Learned estimates of DFT results (not first-principles results).

ZnGa2Te4 (P-42m), (001) facet; ML-r2SCAN+rVV10; ionization energy: 5.2 eV
Hg2Mo5O16 (P2/c), (010) facet; ML-r2SCAN; ionization energy: 7.7 eV
Mg2In2O5 (Ima2), (010) facet; ML-r2SCAN; ionization energy: 6.3 eV
Ba3Tm4O9 (R3), (11-23) facet; ML-r2SCAN (remark: 4f levels left out); ionization energy: 4.0 eV
NaAlTiO4 (P1), (012) surface; ML-r2SCAN; ionization energy: 6.3 eV
BaTa2N4 (Cmcm), (130) facet; ML-r2SCAN; ionization energy: 3.6 eV
K4GeO4 (P-1), (100) facet; ML-r2SCAN; ionization energy: 3.3 eV
Mg5Ca2O7 (Cmc2_1), (110) facet; ML-r2SCAN; ionization energy: 4.9 eV
Nd6CuW2O13I5 (P-1), (100) facet; ML-r2SCAN+rVV10 (remark: 4f levels left out); ionization energy: 5.6 eV
CsScS2 (R-3m), (10-11) surface; ML-r2SCAN+rVV10; ionization energy: 3.9 eV
Na3ScRh2O6 (C2/m), (311) surface; ML-r2SCAN; ionization energy: 3.6 eV
CdAs2 (P4_12_12), (001) facet; ML-r2SCAN; ionization energy: 4.9 eV
Ba3CdU2S9 (P-3m1), (01-11) facet; ML-r2SCAN+rVV10; ionization energy: 4.8 eV
Si3N4 (Pnma), (112) facet; ML-r2SCAN; ionization energy: 5.9 eV
Ho2GeI2 (R-3m), (0001) facet; ML-r2SCAN+rVV10 (remark: 4f levels left out); ionization energy: 4.7 eV
Tl3I2Cl (P-3m1), (0001) surface; ML-r2SCAN+rVV10; ionization energy: 5.6 eV